Estimates, from a fitted model

For each compound: ML-estimated θ_D [kelvins]; ML-estimated highest zone-center phonon frequency [cm^-1]; ML-estimated bulk modulus [gigapascals]; ML-estimated formation enthalpy per atom [eV/atom]; ML-estimated melting point [K]
V5SiSn2 | 400 410 140 -0.33 1739
BaGe10 | 288 250 58 -0.15 904
LiCd2B | 282 570 67 -0.10 931
GdSr13 | 137 120 13 0.00 955
Y0.27Ir0.63Sb0.84Se | 262 250 110 -0.79 1619
Sn2PdFe (space group P63/mmc) | 250 220 110 -0.27 1122
Ca3Ta2ZnO9 | 430 830 150 -3.14 2022
KV3Fe3O12 (space group P1) | 427 930 75 -2.15 1346
Al0.3Ti3Ga0.7 | 445 330 110 -0.31 1721
EuLa2P2 | 234 250 55 -1.42 1894
NaMg0.97Co0.03As | 313 290 37 -0.71 1256
RhMn2As2 | 287 290 90 -0.41 1341
DyAl6 | 427 360 78 -0.27 1351
La4Se7 | 254 200 71 -2.13 1953
Hf3Ni4Ge4 | 373 300 170 -0.72 1820
PtRuVSi | 303 350 240 -0.54 1753
La2CrBi | 153 190 47 -0.57 1401
Nb2Fe3Ge2 | 458 320 190 -0.34 1737
FePd2Ag2 | 254 220 140 -0.06 1271
Ca0.77Er3.23Bi3 | 186 180 59 -0.93 1935
Ga(MnSn)6 | 310 250 71 -0.08 1084
CsMgAs | 213 280 23 -0.80 1280
NaHgAs | 171 190 37 -0.30 825
Mn2Co3SiS7 | 332 500 72 -0.74 1338